LiAl5Te8 [P-42m]
functional: ML-r2SCAN+rVV10
vibrational Helmholtz energy A_vib at 298 K: -29 meV atom⁻¹

AgBa₂Bi₂CuO [No. 2]
functional: ML-r2SCAN+rVV10
vibrational Helmholtz energy A_vib at 298 K: -57 meV atom⁻¹

Bi₂K₃LaO₆ [No. 164]
functional: ML-DFT (r2SCAN)
vibrational Helmholtz energy A_vib at 298 K: -9 meV atom⁻¹

Zr4Al54V2Au9 [P-6m2]
functional: ML-DFT (r2SCAN)
vibrational Helmholtz energy A_vib at 298 K: 2 meV atom⁻¹

NiGaBi3O7 [Cmme]
functional: ML-DFT (r2SCAN)
vibrational Helmholtz energy A_vib at 298 K: 14 meV atom⁻¹

N₅TaY₂Zn₂ [No. 14]
functional: ML-r2SCAN+rVV10
vibrational Helmholtz energy A_vib at 298 K: 31 meV atom⁻¹

InLaS₃ [No. 62]
functional: ML-DFT (r2SCAN)
vibrational Helmholtz energy A_vib at 298 K: -19 meV atom⁻¹

AgO₆ScTe [No. 15]
functional: ML-DFT (r2SCAN)
vibrational Helmholtz energy A_vib at 298 K: 43 meV atom⁻¹

Mn₃O₈Te₂ [No. 14]
functional: ML-r2SCAN+U
vibrational Helmholtz energy A_vib at 298 K: 28 meV atom⁻¹

DyVO4 [I41/a]
functional: ML-DFT (r2SCAN)
vibrational Helmholtz energy A_vib at 298 K: 46 meV atom⁻¹

C₆H₉N₃O₅S [No. 9]
functional: ML-DFT (r2SCAN)
vibrational Helmholtz energy A_vib at 298 K: 181 meV atom⁻¹

YSc3P9Au3 [Im-3]
functional: ML-DFT (r2SCAN)
vibrational Helmholtz energy A_vib at 298 K: -4 meV atom⁻¹

PdTe2F12 [P-1]
functional: ML-r2SCAN+rVV10
vibrational Helmholtz energy A_vib at 298 K: 13 meV atom⁻¹

SrRh2O6 [P-31m]
functional: ML-DFT (r2SCAN)
vibrational Helmholtz energy A_vib at 298 K: 36 meV atom⁻¹

Al15BC8S8 [C2]
functional: ML-DFT (r2SCAN)
vibrational Helmholtz energy A_vib at 298 K: 59 meV atom⁻¹

F₁₅Pt₃Sc [No. 167]
functional: ML-DFT (r2SCAN)
vibrational Helmholtz energy A_vib at 298 K: 24 meV atom⁻¹